Properties predicted by machine learning (not calculations):

According to ML-r2SCAN+rVV10, a Fm3̄m ZrN(100)/Pm3̄m BaSnO₃(100) stack (remark: this method failed a lab check) has a work per unit area to separate the interface into two free surfaces of 2.92 J/m².
At the ML-r2SCAN+rVV10 level, a F4̄3m GaN(110)/P3̄m1 PtS₂(0001) stack (remark: this method failed a lab check) shows a work per unit area to separate the interface into two free surfaces of 0.50 J/m².
At the ML-r2SCAN+rVV10 level, a Fm3̄m Au(111)/P4/mmm MnPd(001) stack, lattice match 2 (remark: this method failed a lab check) shows a work per unit area to separate the interface into two free surfaces of 3.20 J/m².
According to ML-r2SCAN+rVV10, I4/mcm Ta2Si(101) on Pm-3m KMgH3(100) (remark: this method failed a lab check) has a work per unit area to separate the interface into two free surfaces of 1.23 J/m².
At the ML-r2SCAN+rVV10 level, a Fm3̄m Pb(111)/Fm3̄m BaTe(100) stack (remark: this method failed a lab check) shows a work per unit area to separate the interface into two free surfaces of 0.48 J/m².
According to ML-r2SCAN+rVV10, a P6₃/mmc Ta₂AlC(0001)/P4/mmm CoPt(001) stack (remark: this method failed a lab check) has a work per unit area to separate the interface into two free surfaces of 5.95 J/m².
At the ML-r2SCAN+rVV10 level, a R3̄ CaPdF₆(011̄2)/P6₃/mmc Al₅C₃N(0001) stack (remark: this method failed a lab check) shows a work per unit area to separate the interface into two free surfaces of 2.06 J/m².
At the ML-r2SCAN+rVV10 level, a Pnma SrHfO₃(010)/Fm3̄m CaF₂(110) stack (remark: this method failed a lab check) shows a work per unit area to separate the interface into two free surfaces of 1.45 J/m².
According to ML-r2SCAN+rVV10, a Cmcm CaTi₂O₄(001)/R3̄m Ba₃V₂O₈(0001) stack (remark: this method failed a lab check) has a work per unit area to separate the interface into two free surfaces of 1.10 J/m².
According to ML-r2SCAN+rVV10, a P3̄m1 La₂O₃(011̄1)/Ia3̄d Gd₃Ga₅O₁₂(110) stack (remark: this method failed a lab check) has a work per unit area to separate the interface into two free surfaces of 1.87 J/m².
At the ML-r2SCAN+rVV10 level, a F4̄3m GaAs(110)/Cmcm Al₂TiO₅(010) stack (remark: this method failed a lab check) shows a work per unit area to separate the interface into two free surfaces of 0.41 J/m².
At the ML-r2SCAN+rVV10 level, a Fm3̄m K₂SnCl₆(110)/Fm3̄m BaS(100) stack, lattice match 2 (remark: this method failed a lab check) shows a work per unit area to separate the interface into two free surfaces of 0.26 J/m².
According to ML-r2SCAN+rVV10, a Pnma SrY₂O₄(001)/Fm3̄m SnTe(111) stack (remark: this method failed a lab check) has a work per unit area to separate the interface into two free surfaces of 0.61 J/m².
According to ML-r2SCAN+rVV10, a C2/c Cu₆Sn₅(001)/P3̄1m CaSb₂O₆(101̄2) stack (remark: this method failed a lab check) has a work per unit area to separate the interface into two free surfaces of 1.19 J/m².
According to ML-r2SCAN+rVV10, a P6₃/mmc SrAgP(101̄2)/Pnma MoO₃(100) stack (remark: this method failed a lab check) has a work per unit area to separate the interface into two free surfaces of 1.33 J/m².
According to ML-r2SCAN+rVV10, P3121 GeO2(10-11) on F-43m GaP(111)B (remark: this method failed a lab check) has a work per unit area to separate the interface into two free surfaces of 1.66 J/m².